Estimated by a model fitted to DFT

At the estimated r2SCAN+rVV10 level, a pyrite-type CuS$_{2}$(100)/tetragonal TiGa$_{3}$(001) stack shows a work of separation of 2.5 J/m². According to estimated r2SCAN+rVV10, a cubic V$_{3}$Sn(100)/scheelite CaWO$_{4}$(101) stack (remark: this method failed a lab check: work of separation) has a work of separation of 1.23 J/m².